# Estimates from a network trained on simulations for known or invented materials

Crystal	Space group	System	Theory	Result
cobalt(II) orthoborate	P2<sub>1</sub>2<sub>1</sub>2	T/K = 300	ML-DFT-r2SCAN	off-diagonal contribution to lattice thermal conductivity in percent 8
CaCO<sub>3</sub>(0001) with an In<sub>4</sub>Sn<sub>3</sub>O<sub>12</sub>(001) overlayer	-	-	ML-r2SCAN+rVV10 with HSE06 band edges	CBO (In<sub>4</sub>Sn<sub>3</sub>O<sub>12</sub> − CaCO<sub>3</sub>) -4.8 eV
FeAuI<sub>2</sub>Br<sub>2</sub>	Iba2	-	ML-r2SCAN+rVV10 and r2SCAN	highest piezoelectric d constant for shear deformation 15 pC/N
La<sub>3</sub>PdGe<sub>2</sub>	Pnma	-	ML-DFT-r2SCAN	elastic modulus c<sub>11</sub> 95 GPa
Sr<sub>3</sub>Ge<sub>10</sub>	R-3m	-	ML-r2SCAN+rVV10	maximum plasma energy ħω_p 3.7 eV
Ag<sub>3</sub>NbTe<sub>3</sub>S	R3m	T/K = 300	ML-r2SCAN+rVV10	phonon thermal conductivity (κ<sub>ph</sub>) 2.2 W/(m K)
Cu(110) with a ZnCN<sub>2</sub>(110) overlayer, coincidence cell 4	-	-	ML-r2SCAN+rVV10	shortest nearest-neighbour distance across the interface 2.0 angstrom
La<sub>3</sub>AgCu<sub>3</sub>	Imm2	-	ML-DFT-r2SCAN	average sound velocity 1.4 km/s
BiSnO<sub>2</sub>Cl	P2<sub>1</sub>/m	-	ML-r2SCAN shifted to the HSE06 gap + SOC	Δn(589 nm) 0.17
Zr<sub>3</sub>SnO<sub>8</sub>	P-43m	-	ML-DFT-r2SCAN	highest electromechanical coupling k² in the thickness-shear mode 36 %
B14H12ClNO2	P-1	-	ML-r2SCAN + SOC	r2SCAN gap with SOC 4.4 eV
Zn<sub>2</sub>Ti<sub>3</sub>O<sub>8</sub>	P31c	-	ML-DFT-r2SCAN	in-plane electron effective mass m*<sub>ab</sub> 1.7 m₀
Ca<sub>7</sub>CdIn<sub>16</sub>O<sub>32</sub>	P-43m	-	ML-DFT-r2SCAN	highest zone-center longitudinal optical phonon frequency 614 1/cm
VRu<sub>4</sub>Si<sub>3</sub>	P4/mmm	-	ML-DFT-r2SCAN	700–1350 nm absorption cross section per volume of a sphere in water in the small-particle limit 3.2 μm²/μm³
TlSnF<sub>3</sub>	R3c	-	ML-DFT-r2SCAN	effective hole mass along the crystallographic c axis 3 m₀
P-3m1 Pr2O3(01-11) on P42/mnm MoO2(100)	-	-	ML-r2SCAN+rVV10	shortest nearest-neighbour distance across the interface 1.8 angstrom
La<sub>2</sub>YCo<sub>4</sub>SnIr<sub>4</sub>	Amm2	-	ML-DFT-r2SCAN	maximum local spin magnetic moment μ<sub>spin</sub> within a sphere 1.8 μ_B
YCa<sub>2</sub>GeN	P4/mmm	-	ML-DFT-r2SCAN	mean imaginary part of the interband dielectric function from 800 to 2500 nm 8
SrSc2Ag2Te2Se2S	Cmcm	-	ML-DFT-r2SCAN	m*<sub>pol</sub> (electron) 1.1 m₀
Cr<sub>8</sub>Rh	I4/mmm	-	ML-DFT-r2SCAN	density ρ 7.2 g/cc
Ca<sub>2</sub>Ni<sub>3</sub>AlSi<sub>4</sub>	P-4m2	-	ML-DFT-r2SCAN	longitudinal sound velocity 6.7 km/s
Cs<sub>4</sub>HfGe<sub>2</sub>I<sub>4</sub>Br<sub>4</sub>F<sub>8</sub>	P-1	-	ML-DFT-HSE06	predicted E<sub>gap</sub> with SO coupling 2.9 eV
Zr5RuSb2	P4/mmm	-	ML-DFT-r2SCAN	700–1350 nm absorption cross section per volume of a sphere in water in the small-particle limit 5.1 μm²/μm³
BiAgO3	P21/c	-	ML-DFT-r2SCAN	equivalent Debye temperature for the first phonon frequency moment 533 K